# Surrogate-model predictions for real and hypothetical materials

Task: estimate the ML-r2SCAN result for rhombohedral BaPtMg₂ [R3̄m].
Answer: CIELAB lightness 79.9

Task: estimate the ML-r2SCAN result for monoclinic Sr₂HfMn₅HO₁₀ [P2₁].
Answer: energy difference from the first conduction band to the next with the same spin 0.09 eV

Task: estimate the ML-r2SCAN+U result for rhombohedral KFe(TeO₃)₂ [R3].
Answer: magnetisation μ_0M 0.003 T

Task: estimate the ML-r2SCAN result for orthorhombic Sr₄MnO [Cmcm].
Answer: θ_Debye 201 K